Neural-network predictions (not first-principles results):

According to ML-DFT-r2SCAN, a crystalline PtC electrode on ZrO₂, interfacial oxygen 4.5 nm⁻² (remark: a learned potential made the glass) has a work of separation with slabs frozen at the interface geometry of 3.0 J m-2.
According to ML-DFT-r2SCAN, largely disordered Cr3Ti on amorphous ZrO2 (remark: a learned potential made the glass) has a work of separation with slabs frozen at the interface geometry of 4.3 J m-2.
According to ML-DFT-r2SCAN, a Cr₃Ta electrode on Al₂O₃ (remark: a learned potential made the glass) has a work of separation with slabs frozen at the interface geometry of 2.7 J m-2.
According to ML-DFT-r2SCAN, an AlSi electrode on ZrO₂, interfacial oxygen 7 nm⁻² (remark: a learned potential made the glass) has a work of separation with slabs frozen at the interface geometry of 3.4 J m-2.
At the ML-DFT-r2SCAN level, a crystalline Ta₃HfN₄ electrode on Al₂O₃ (remark: a learned potential made the glass) shows a work of separation with slabs frozen at the interface geometry of 1.0 J m-2.
According to ML-DFT-r2SCAN, a Co₃Re electrode on ZrO₂, interfacial oxygen 2 nm⁻² (remark: a learned potential made the glass) has a work of separation with slabs frozen at the interface geometry of 2.6 J m-2.
At the ML-DFT-r2SCAN level, a NiRh electrode on Al₂O₃, interfacial oxygen 7 nm⁻² (remark: a learned potential made the glass) shows a work of separation with slabs frozen at the interface geometry of 1.7 J m-2.
At the ML-DFT-r2SCAN level, a crystalline Zr₃WN₄ electrode on HfSiO₄ (remark: a learned potential made the glass) shows a work of separation with slabs frozen at the interface geometry of 0.9 J m-2.
According to ML-DFT-r2SCAN, crystalline CoAuC2 on amorphous ZrO2 with 4.5 O/nm² between them (remark: a learned potential made the glass) has a work of separation with slabs frozen at the interface geometry of 2.8 J m-2.
According to ML-DFT-r2SCAN, crystalline Mo3Zr on amorphous ZrO2 (remark: a learned potential made the glass) has a work of separation with slabs frozen at the interface geometry of 3.4 J m-2.
According to ML-DFT-r2SCAN, a Co₃Sc electrode on HfO₂ (remark: a learned potential made the glass) has a work of separation with slabs frozen at the interface geometry of 3.4 J m-2.
According to ML-DFT-r2SCAN, a crystalline MgW electrode on ZrO₂, interfacial oxygen 7 nm⁻² (remark: a learned potential made the glass) has a work of separation with slabs frozen at the interface geometry of 3.4 J m-2.
According to ML-DFT-r2SCAN, a TaNb electrode on Al₂O₃ (remark: a learned potential made the glass) has a work of separation with slabs frozen at the interface geometry of 3.0 J m-2.
At the ML-DFT-r2SCAN level, a MgSn electrode on ZrO₂ (remark: a learned potential made the glass) shows a work of separation with slabs frozen at the interface geometry of 1.8 J m-2.
At the ML-DFT-r2SCAN level, crystalline CdRh on amorphous ZrO2 (remark: a learned potential made the glass) shows a work of separation with slabs frozen at the interface geometry of 1.1 J m-2.
At the ML-DFT-r2SCAN level, an OsMo electrode on Al₂O₃ (remark: a learned potential made the glass) shows a work of separation with slabs frozen at the interface geometry of 2.3 J m-2.